Within ML-DFT (r2SCAN), BaCdSiO4 [Ama2] is found to have an electronic part of the relative permittivity (εel) of 3.19.
Within ML-hybrid DFT (HSE06), C7H6N2O5 [Cc, monoclinic] is found to have an electronic part of the relative permittivity (εel) of 2.83.
Tl2Sn2Si2O7 [P-3m1] was studied in ML-DFT (r2SCAN), where its r2SCAN high-frequency relative permittivity equals 4.23.
Within ML-hybrid DFT (HSE06), Na3BiO3 [I-43m, cubic] is found to have an electronic part of the relative permittivity (εel) of 3.21.